Machine-learning estimates, not calculations

Pbcn W2C(111) on Fm-3m Rb2SnCl6(100)
functional: ML-estimated r2SCAN+rVV10
remark: this method failed a lab check: work of separation
work of separation: 0.68 J m⁻²

TiN(100) on PdAs2(100)
functional: ML-estimated r2SCAN+rVV10
work of separation: 1.59 J m⁻²

Ni3Ge(111) on TaN(10-10) [P-62m]
functional: ML-estimated r2SCAN+rVV10
work of separation: 3.75 J m⁻²

CuAu(110) on Ag2BaSnS4(001)
functional: ML-estimated r2SCAN+rVV10
remark: this method failed a lab check: work of separation
work of separation: 1.04 J m⁻²

hexagonal MoTe2(0001) on NaRhO2(0001)
functional: ML-estimated r2SCAN+rVV10
work of separation: 0.57 J m⁻²

NbAu2(10-10) on Ba3SnO(110)
functional: ML-estimated r2SCAN+rVV10
work of separation: 1.74 J m⁻²

TiN(100) on RuSi(100)
functional: ML-estimated r2SCAN+rVV10
remark: this method failed a lab check: work of separation
work of separation: 2.33 J m⁻²

Cu(100) on NbIr(110)
functional: ML-estimated r2SCAN+rVV10
work of separation: 4.08 J m⁻²

Zn(0001) on NbSi2(0001) (C40 structure)
functional: ML-estimated r2SCAN+rVV10
remark: this method has passed no lab check, and failed one on pairs that react
work of separation: 2.17 J m⁻²

Cu2GeTe3(101) on LaH2(111)
functional: ML-estimated r2SCAN+rVV10
work of separation: 1.76 J m⁻²

Fm-3m CoSi2(110) on P3121 IrGe4(10-11)
functional: ML-estimated r2SCAN+rVV10
work of separation: 2.23 J m⁻²

I-4 Cu2ZnSnS4(100) on I41/a CaMoO4(001)
functional: ML-estimated r2SCAN+rVV10
work of separation: 0.44 J m⁻²

Fm-3m Cu(110) on Pm-3n Nb3Pt(110)
functional: ML-estimated r2SCAN+rVV10
work of separation: 4.34 J m⁻²

Ti5Si3(10-10) on ZrB2(10-11)
functional: ML-estimated r2SCAN+rVV10
work of separation: 4.1 J m⁻²

Cu3Au(110) on LiGa(110)
functional: ML-estimated r2SCAN+rVV10
work of separation: 2.21 J m⁻²

Pnma MoGe2(001) on I4/mmm In(001)
functional: ML-estimated r2SCAN+rVV10
work of separation: 2.34 J m⁻²

Pb2ZrTiO6(100) [perovskite (110)] on NbRuSb(100)
functional: ML-estimated r2SCAN+rVV10
work of separation: 1.86 J m⁻²

Zr2Si(101) on Nb3B2(110)
functional: ML-estimated r2SCAN+rVV10
work of separation: 4.57 J m⁻²

CoPt(001) on GeSe(100)
functional: ML-estimated r2SCAN+rVV10
remark: this method failed a lab check: work of separation
work of separation: 2.54 J m⁻²

Co2MnGa(100) on SrF2(110)
functional: ML-estimated r2SCAN+rVV10
remark: this method failed a lab check: work of separation
work of separation: 0.83 J m⁻²

YNi2(111) on IrF3(0001)
functional: ML-estimated r2SCAN+rVV10
remark: this method failed a lab check: work of separation
work of separation: 5.85 J m⁻²

Rh(100) on ZnO(11-20)
functional: ML-estimated r2SCAN+rVV10
remark: this method failed a lab check: work of separation
work of separation: 2 J m⁻²

Pnma TiB(001) on P6/mmm AlB2(10-12)
functional: ML-estimated r2SCAN+rVV10
work of separation: 5.41 J m⁻²

TbHg(110) on Cu(100)
functional: ML-estimated r2SCAN+rVV10
work of separation: 2.67 J m⁻²